Estimated by a model fitted to DFT

We ran ML-predicted r2SCAN+rVV10 on the Si-terminated CoSi (111) (FeSi type)–Cr (110) interface (remark: this method has passed no lab check, and failed one on pairs that react) and found that its work of interfacial separation per unit area is 3.93 J/m².
When Pnma CaZrO3(100) on P-3m1 Cs2PtC2(10-10) is calculated with ML-predicted r2SCAN+rVV10, the interface separation energy is 0.36 J/m².
We ran ML-predicted r2SCAN+rVV10 on the β′-TaRu (101)/β-W (100) interface and found that its interface separation energy is 5.37 J/m².
When C2/m Ta2Te3(20-1) on R-3m PtTe(0001) is calculated with ML-predicted r2SCAN+rVV10, the interface separation energy is 0.35 J/m².
When I4/mmm In(101) on I41/a BaWO4(101) is calculated with ML-predicted r2SCAN+rVV10 (remark: this method failed a lab check: work of separation), the interface separation energy is 0.42 J/m².
When the cubic TaC (100)/tetragonal FePd (101) interface is calculated with ML-predicted r2SCAN+rVV10, the interface separation energy is 2.46 J/m².
We ran ML-predicted r2SCAN+rVV10 on C2/m NbSb2(10-1) on Fm-3m CoSi2(111) and found that its interface separation energy is 1.51 J/m².
We ran ML-predicted r2SCAN+rVV10 on the orthorhombic Hf₃AlN (021)/hexagonal Ta₅N₆ (101̄0) interface and found that its interface separation energy is 3.92 J/m².
We ran ML-predicted r2SCAN+rVV10 on the orthorhombic LaFeO₃ (100)/monoclinic Ga₂Se₃ (010) interface and found that its interface separation energy is 1.19 J/m².
When the orthorhombic SiS₂ (100)/cubic Ge (111) interface is calculated with ML-predicted r2SCAN+rVV10, the interface separation energy is 0.3 J/m².
We ran ML-predicted r2SCAN+rVV10 on the bcc Na (100)/cubic La (100) interface and found that its interface separation energy is 0.69 J/m².
We ran ML-predicted r2SCAN+rVV10 on the cubic SrTl (110)/TiSi₂ (021) [Cmcm] interface and found that its interface separation energy is 1.67 J/m².
We ran ML-predicted r2SCAN+rVV10 on the cubic LaAlO₃ (100)/cubic Si (100) interface and found that its interface separation energy is 2.38 J/m².
We ran ML-predicted r2SCAN+rVV10 on the cubic Ir (100)/orthorhombic SrNbO₃ (010) interface and found that its interface separation energy is 3.34 J/m².
When the cubic YbHg (110)/β-Ta₂N (101̄0) interface is calculated with ML-predicted r2SCAN+rVV10, the interface separation energy is 2.78 J/m².
We ran ML-predicted r2SCAN+rVV10 on the B₂₇-TiB (210)/tetragonal Nb₃B₂ (100) interface and found that its interface separation energy is 4.52 J/m².
We ran ML-predicted r2SCAN+rVV10 on the ZnF₂ (110) (rutile type)–CuPd (110) interface (remark: this method failed a lab check: a work of adhesion's change between two substrates) and found that its work of interfacial separation per unit area is 0.75 J/m².
When the monoclinic GaTe (201̄)/orthorhombic Ba₃P₄ (110) interface is calculated with ML-predicted r2SCAN+rVV10, the interface separation energy is 0.38 J/m².
When the VB (101) (CrB type)–V (110) interface is calculated with ML-predicted r2SCAN+rVV10 (remark: this method has passed no lab check, and failed one on pairs that react), the work of interfacial separation per unit area is 5.33 J/m².
When Fddd TiSi2(111) on P-3m1 Sm2O2Se(01-11) is calculated with ML-predicted r2SCAN+rVV10 (remark: this method failed a lab check: work of separation), the interface separation energy is 0.97 J/m².
We ran ML-predicted r2SCAN+rVV10 on Fm-3m ScSe(100) on Pm-3m ZrRh3(110) and found that its interface separation energy is 3.16 J/m².
When Pm-3m TiRu(110) on Imma MgB7(011) is calculated with ML-predicted r2SCAN+rVV10 (remark: this method failed a lab check: work of separation), the interface separation energy is 4.69 J/m².
When the hexagonal Hf (101̄0)/hexagonal ScB₂ (112̄0) interface is calculated with ML-predicted r2SCAN+rVV10, the interface separation energy is 4.14 J/m².
We ran ML-predicted r2SCAN+rVV10 on the fcc Rh (111)/orthorhombic RuAs₂ (010) interface (remark: this method failed a lab check: work of separation) and found that its interface separation energy is 3.14 J/m².
When the trigonal Zr₅Te₆ (101̄0)/cubic Rb₂PtCl₆ (111) interface is calculated with ML-predicted r2SCAN+rVV10 (remark: this method failed a lab check: work of separation), the interface separation energy is 0.56 J/m².
We ran ML-predicted r2SCAN+rVV10 on the hexagonal NdGa₂ (0001)/cubic RuAl (110) interface and found that its interface separation energy is 3.49 J/m².
We ran ML-predicted r2SCAN+rVV10 on I4/mcm Zr2Si(101) on R-3m RbSmO2(10-14) (remark: this method failed a lab check: work of separation) and found that its interface separation energy is 1.33 J/m².
When the CsCl-type NdCd (100)/tetragonal Ta₂B (101) interface is calculated with ML-predicted r2SCAN+rVV10, the interface separation energy is 3.31 J/m².
We ran ML-predicted r2SCAN+rVV10 on the cubic ZnGa₂O₄ (100)/tetragonal Ba₃In₂O₆ (001) interface and found that its interface separation energy is 1.51 J/m².
We ran ML-predicted r2SCAN+rVV10 on the orthorhombic SrCaGe (100)/tetragonal BaTe₂ (100) interface and found that its interface separation energy is 1.43 J/m².
We ran ML-predicted r2SCAN+rVV10 on C2/c Cu6Sn5(100) on Im-3m Fe(110) and found that its interface separation energy is 2.81 J/m².
We ran ML-predicted r2SCAN+rVV10 on the rhombohedral RbSmO₂ (101̄4)/γ-Sr₂GeSe₄ (100) interface and found that its interface separation energy is 0.64 J/m².